Learned estimates of DFT results (not simulated directly)

orthorhombic LaBe₂TaN₄ in Pmn2₁ / ML-r2SCAN / zero point energy: 83 meV/atom
orthorhombic Pa₃Mn₂Co₃Ag₃O₁₆ in Imma / ML-r2SCAN / zero point energy: 57.9 meV/atom
orthorhombic ordered InAsSe₁.₅S₁.₅ in Pnma / ML-r2SCAN+rVV10 / zero point energy: 30.3 meV/atom
monoclinic Na₂HfSe₂S in C2/m / ML-r2SCAN / zero point energy: 28.5 meV/atom